At the ML-r2SCAN+rVV10 level, a film of Cu(001) on MoO3(100) (remark: this method failed a lab check) shows a separation work of 1.0 J/m².
According to ML-r2SCAN+rVV10, Pt(111) on Pd2Si(0001) (Fe2P structure) (remark: this method failed a lab check) has a separation work of 3.5 J/m².
According to ML-r2SCAN+rVV10, a film of Al(001) on Mo-terminated Mo3Si(110) (remark: this method failed a lab check) has a separation work of 4.0 J/m².
At the ML-r2SCAN+rVV10 level, W(110) on Na2O(111) (antifluorite structure) (remark: this method failed a lab check) shows a separation work of 0.6 J/m².
At the ML-r2SCAN+rVV10 level, a film of Ga(010) on TaN-terminated Ta2N(−12−11) (remark: this method failed a lab check) shows a separation work of 2.8 J/m².
At the ML-r2SCAN+rVV10 level, a film of Sb(0001) on Nb-terminated Nb2AlC(0001) (remark: this method failed a lab check) shows a separation work of 2.1 J/m².
At the ML-r2SCAN+rVV10 level, a film of Au(001) on AlN(11−20) (remark: this method failed a lab check) shows a separation work of 1.5 J/m².
At the ML-r2SCAN+rVV10 level, a film of Au(001) on KCl(110) (remark: this method failed a lab check) shows a separation work of 0.4 J/m².
At the ML-r2SCAN+rVV10 level, a film of Zn(0001) on MoO2(100) (remark: this method failed a lab check) shows a separation work of 0.9 J/m².
According to ML-r2SCAN+rVV10, a film of Fe(110) on Sr-terminated SrZrO3(101) (remark: this method failed a lab check) has a separation work of 1.3 J/m².
According to ML-r2SCAN+rVV10, TiAl(101) on CdF2(110) (fluorite structure) (remark: this method failed a lab check) has a separation work of 2.2 J/m².
At the ML-r2SCAN+rVV10 level, a film of Ni(001) on NbSi2(0001) (remark: this method failed a lab check) shows a separation work of 5.0 J/m².
According to ML-r2SCAN+rVV10, a film of CuZn(110) on RhSi(110) (remark: this method failed a lab check) has a separation work of 2.7 J/m².
According to ML-r2SCAN+rVV10, a film of Ag(001) on SrMoO3(110) (remark: this method failed a lab check) has a separation work of 1.1 J/m².
At the ML-r2SCAN+rVV10 level, Sn(100) on WO3(001) (monoclinic tungsten trioxide structure) (remark: this method failed a lab check) shows a separation work of 0.6 J/m².
At the ML-r2SCAN+rVV10 level, a film of Zn(0001) on Pd-terminated PdCoO2(0001) (remark: this method failed a lab check) shows a separation work of 3.7 J/m².
At the ML-r2SCAN+rVV10 level, a film of Cd(0001) on Ca-terminated CaSnO3(010) (remark: this method failed a lab check) shows a separation work of 0.7 J/m².
At the ML-r2SCAN+rVV10 level, RuAl(110) on Li3PO4(110) (lithiophosphate structure) (remark: this method failed a lab check) shows a separation work of 0.6 J/m².
According to ML-r2SCAN+rVV10, a film of Hf(0001) on Sr-terminated SrVO3(001) (remark: this method failed a lab check) has a separation work of 2.0 J/m².
At the ML-r2SCAN+rVV10 level, a film of CuZn(110) on MoO2(010) (remark: this method failed a lab check) shows a separation work of 0.9 J/m².
According to ML-r2SCAN+rVV10, a film of TiAl(101) on KBr(110) (remark: this method failed a lab check) has a separation work of 0.5 J/m².
At the ML-r2SCAN+rVV10 level, a film of Tl(0001) on BaO(110) (remark: this method failed a lab check) shows a separation work of 0.8 J/m².
According to ML-r2SCAN+rVV10, a film of Pt(001) on MoN(10−10) (remark: this method failed a lab check) has a separation work of 3.3 J/m².
At the ML-r2SCAN+rVV10 level, Na(110) on WB(110) (α-MoB structure) (remark: this method failed a lab check) shows a separation work of 1.4 J/m².
At the ML-r2SCAN+rVV10 level, Au(001) on GaN(10−10) (wurtzite structure) (remark: this method failed a lab check) shows a separation work of 1.7 J/m².
According to ML-r2SCAN+rVV10, a film of Sb(0001) on Mg2SiO4(100) (remark: this method failed a lab check) has a separation work of 0.4 J/m².
According to ML-r2SCAN+rVV10, a film of Cr(110) on PtSi(011) (remark: this method failed a lab check) has a separation work of 3.5 J/m².
According to ML-r2SCAN+rVV10, Cu3Au(111) on MoN-ended MoN(11−20) (δ-MoN structure) (remark: this method failed a lab check) has a separation work of 2.7 J/m².
At the ML-r2SCAN+rVV10 level, a film of Pd(111) on W2C(101) (remark: this method failed a lab check) shows a separation work of 4.2 J/m².
At the ML-r2SCAN+rVV10 level, a film of Ag(111) on Pd2Si(10−11) (remark: this method failed a lab check) shows a separation work of 2.2 J/m².
At the ML-r2SCAN+rVV10 level, Ni(001) on RuB2(110) (ruthenium diboride structure) (remark: this method failed a lab check) shows a separation work of 4.6 J/m².
At the ML-r2SCAN+rVV10 level, a film of CuZn(110) on GaN(11−20) (remark: this method failed a lab check) shows a separation work of 1.6 J/m².